Estimates, from a fitted model

# ML-estimated Debye temperature [K]; ML-estimated formation enthalpy [eV/atom]; ML-estimated room-temperature thermal conductivity [W m⁻¹ K⁻¹]; ML-estimated hardness [GPa]; ML-estimated bulk modulus [gigapascals]
Cu4 La3 is 173 -0.19 9 2.50 49.9
PrV4CdAsO11 is 472 -2.5 2.2 9.7 155
Ge2 I2 O1 is 147 -0.67 1.0 1.34 16.4
Bi2 Mg1 Pt1 is 155 -0.39 15 1.94 72
Eu6 Ge2 O13 is 375 -3.1 3.7 8.5 136
Ir1 O7 S2 Se1 is 273 -1.1 4.0 4.94 34.8
LaCu0.9Zn0.1 is 176 -0.18 10 1.81 45.9
TbCuSn is 311 -0.62 5.8 3.60 77
Ag1 Hf1 Nb1 is 272 -0.08 30 2.88 136
As4 Gd1 Rh6 is 299 -0.73 6.7 6.0 169
Ce6 Li4 Se11 is 236 -2.0 1.3 2.41 50
Ge5 Ir9 Y4 is 271 -0.77 10 8.6 191
Co2 F2 O1 Sb2 Ti2 is 300 -1.6 2.5 5.7 95
LuCu4Ni is 308 -0.24 54 5.7 131
La0.62Ce0.38Co4Ge12 is 371 -0.28 7.8 7.3 113
Lu1 Mn6 Si6 is 624 -0.43 6.6 12.8 166